Estimated by a model fitted to DFT

Crystal & Functional & Remark & Work of interfacial separation [J/m^2] \\
\hline
LaBi(100) (Fm$\bar{3}$m) grown on Zr$_{3}$GeO$_{8}$(101) (I$\bar{4}$2m) & surrogate r²SCAN+rVV10 & this method failed a lab check: work of separation & 1.8 \\
W(110) (Im$\bar{3}$m) grown on Nb$_{4}$N$_{5}$(100) (I4/m) & surrogate r²SCAN+rVV10 & - & 3.2 \\